ML-r²SCAN predicts that SrSnGe₂ (space group No. 62) has an interband contribution to ε2 at 5 eV of 6.94.
ML-r2SCAN0 predicts that Y₈Bi₇SbO₂₄ (space group No. 2) has a magnetic moment per atom of 0.000 μ_B/atom.
ML-r²SCAN gives Pt₄Ag₃Ge (space group No. 143) a sound velocity vT (shear mode) of 1.59 km s⁻¹.
ML-r2SCAN+U predicts that Y₃Cr₂InB₂O₁₂ (space group No. 146) has a fractional change in magnetic moment per fractional change in volume of 0.14.